Rough figures, taken from calculations and perturbed at random.

With approximate dielectric-dependent hybrid with spin–orbit coupling, the CBO (KNbO3 − SrTiO3) for the SrTiO3–KNbO3 heterointerface on SrTiO3(001) (remark: this method failed a lab check: barrier for electrons) is -0.8 eV.
The (−/2−) defect level above the top of the valence band obtained with approximate r2SCAN meta-GGA for substitutional selenium on the sulfur site next to substitutional carbon on the sulfur site in 2H-molybdenum disulphide (P63/mmc) (remark: C_S–Se_S(-1) has its parts in two layers; C_S–Se_S(-2) has its parts in two layers) is about 1.5 eV.
Applied to substitutional phosphorus on the silicon site next to substitutional fluorine on the oxygen site in quartz (silicon dioxide) (P3221) (remark: the host may rearrange around F_O(0)), approximate HSE06 hybrid DFT gives the Eb for neutral pair from neutral constituents (positive means attraction) as 4.43 eV.
With exchange and correlation described by approximate r2SCAN meta-GGA, the activation energy for diffusion for vacancy-mediated tantalum diffusion on the molybdenum sublattice in bcc molybdenum is 4.90 eV.
Within the approximate r²SCAN (VASP, on a learned potential's structure, cutoff ev: 450, mesh ang: 32, semicore: True) approximation, the E_seg per defect for a (11-22) grain boundary in ruthenium with oxygen occupying interstitial position 3 takes the value 0.02 eV.
Note on the TiRh3/Ge(111) contact (remark: this method failed its lab check): φBp with approximate r²SCAN with HSE06 band edges is about 0.30 eV.
In approximate HSE06 hybrid DFT, the [0 0 1] migration barrier associated with migration of the helium interstitial in rutile germania (neutral charge state) is about 0.49 eV.
Entry for a Zr3Bi gate electrode on a-SiO2 (remark: a learned potential made the glass): approximate r2SCAN meta-GGA unrelaxed work of adhesion = about 0.4 J/m².
With exchange and correlation described by approximate HSE06 hybrid DFT, the [0 0 1] migration barrier for migration of the arsenic interstitial in β-silicon nitride (1+ charge state) is 0.07 eV.
Property: ΔE_seg (bulk reference); system: In replacing Ge in layer 1 at an amorphous Ti0.33(Si,Ge)0.67 contact to Si0.5Ge0.5 (sample 2, site 3, nearest neighbours: 1 Ti, 2 Ge, 1 Si); approximate HSE06 with spin–orbit coupling value: -0.82 eV.
